Task: estimate the ML-r2SCAN result for SiO2/HfO2 (amorphous, oxide dipole layer with Li/P = 50/50) (remark: a learned potential made the glass; this method failed a lab check; the HfO2 is largely crystalline).
Answer: Vt shift -0.735 V

Task: estimate the ML-r2SCAN result for AgIrF5 (C2/c).
Answer: predicted band gap 0.48 eV

Task: estimate the ML model of a learned potential result for amorphous Si92Sr8 oxynitride with 21% N.
Answer: ρ_mass 2.62 g/cm3

Q: What does ML-r2SCAN give for the (101) surface of LaAg4In8 (I4/mmm)?
A: The specific surface energy is 0.58 J m-2.

Task: estimate the ML-r²SCAN+rVV10 with HSE06 band edges result for a BaS(100)/Ge4As2Te7(0001) heterostructure.
Answer: hole barrier from BaS into Ge4As2Te7 -0.85 eV

Q: What does ML-r²SCAN+rVV10 give for amorphous La0.63Al0.29Ba0.08O0.86N0.4 (remark: a learned potential made the glass)?
A: The Young's modulus is 78 GPa.

Task: estimate the ML-HSE06 + spin-orbit coupling result for In0.0625Ga0.9375As0.6875Sb0.3125/In0.375Ga0.625As0.8125Sb0.1875, coherently strained to (110)-oriented InP (remark: this method failed a lab check).
Answer: electron barrier from In0.0625Ga0.9375As0.6875Sb0.3125 into In0.375Ga0.625As0.8125Sb0.1875 -0.14 eV

Task: estimate the ML-HSE06 result for Mg_Y in yttrium silver telluride (YAgTe2) (P-42_1m) (remark: further charges may be stable).
Answer: E(0/-1) - E_VBM 0.01 eV